Estimates for ideal, clean interfaces

| formula | method | remark | ideal work of separation [J m⁻²] |
|---|---|---|---|
| F-43m CdTe(100) on P-3m1 MgBr2(0001) | ML-r2SCAN+rVV10 | - | 0.2 |
| cubic InSb(100) grown on cubic CaSe(100) | ML-r2SCAN+rVV10 | - | 0.4 |
| rock-salt ErAs(100) grown on rhombohedral Pd20Te7(01-12) | ML-r2SCAN+rVV10 | - | 1.7 |
| orthorhombic BaPd(010) grown on cubic BeSe(100) | ML-r2SCAN+rVV10 | this method failed a lab check: work of separation | 1.3 |
| Al(001) coating on TiB(101) | ML-r2SCAN+rVV10 | this method has passed no lab check, and failed one on pairs that react | 3.3 |
| P-6m2 LiPd(0001) on P63/mmc MoSe2(0001) | ML-r2SCAN+rVV10 | this method failed a lab check: work of separation | 1.4 |
| cubic LaNi2(110) grown on A15 Nb3Au(110) | ML-r2SCAN+rVV10 | - | 4.3 |
| P-3m1 ZrSe2(0001) on P41212 TeO2(101) | ML-r2SCAN+rVV10 | - | 0.2 |
| R-3m B6As(01-12) on R-3m AgScO2(0001) | ML-r2SCAN+rVV10 | - | 1.7 |
| rhombohedral Ga2O3(0001) grown on rhombohedral RbPrSe2(0001) | ML-r2SCAN+rVV10 | - | 0.7 |
| hexagonal Mo2GaC(0001) grown on cubic CdTe(111)B | ML-r2SCAN+rVV10 | this method failed a lab check: work of separation | 2.8 |
| CsCl-type SmRh(110) grown on hexagonal AlN(11-20) | ML-r2SCAN+rVV10 | this method failed a lab check: work of separation | 2 |